Machine-learning estimates (not first-principles results):

orthorhombic BeCl2HK [Pnma]; ML-DFT (r2SCAN); energy of formation: -1.43 eV/atom
HoHg(111) [Pm-3m]/Co(0001) [P63/mmc] stack; ML-r2SCAN+rVV10 (remark: this method failed a lab check); work of separation: 2.94 J/m²
RhSi contact to β-Ga2O3(001); ML-DFT (r2SCAN); interface energy: 1.32 J/m²
PbTiO3/KTa0.25Nb0.75O3 on LaAlO3(001); an ML model of a dielectric-dependent hybrid with spin–orbit coupling (remark: this method failed a lab check); hole barrier from the first layer into the second: 1.40 eV
Al(100) [Fm-3m]/SiB3(110) [Imma] stack; ML-r2SCAN+rVV10 (remark: this method failed a lab check); work of separation: 2.29 J/m²
triclinic Cs16Gd8LaO32Sc7 [P-1]; ML-r2SCAN+rVV10; bulk modulus: 72 GPa
Sm2O2Te(103) [I4/mmm]/Co2MnGa(100) [Fm-3m] stack, fit 2; ML-r2SCAN+rVV10 (remark: this method failed a lab check); work of separation: 1.94 J/m²
PtSn4 contact to ZnO(000-1); ML-r2SCAN with HSE06 band edges (remark: this method failed a lab check); electron barrier: 0.23 eV
Mg4InAsTe4 [C2221]; ML-hybrid DFT (HSE06); predicted band gap: 2.38 eV
tetragonal CCaPdRh2 [P4/mmm]; ML-DFT (r2SCAN); plasma frequency: 2.44 eV
Fm-3m TbTe(100) on Fm-3m LiI(100); ML-r2SCAN+rVV10 with HSE06 band edges (remark: this method failed a lab check; 4f levels left out); electron barrier: 1.63 eV
amorphous Ge–Si–Sb–Se (21 at.% Ge, 22 at.% Si, 12 at.% Sb and 45 at.% Se); ML-r2SCAN+rVV10 (remark: a learned potential made the glass); Young's modulus: 27.8 GPa
monoclinic GaHf2Si [P21/m], neutral Si vacancy defect, under silicon-rich conditions; ML-DFT (r2SCAN); defect formation energy: 3.32 eV
triclinic HfNb6O21Si2 [P-1]; ML-hybrid DFT (HSE06); electronic permittivity: 4.56
triclinic AlBGeHgO6 [P-1], (011) facet, from the bulk band edges; ML-r2SCAN+U; ionization energy: 7.62 eV
LaAl0.75Sc0.25O3/NaTa0.5Sb0.5O3 heterostructure (substrate: AgTa0.25Sb0.75O3(001)); an ML model of a dielectric-dependent hybrid with spin–orbit coupling (remark: this method failed a lab check); electron barrier from the first layer into the second: -1.25 eV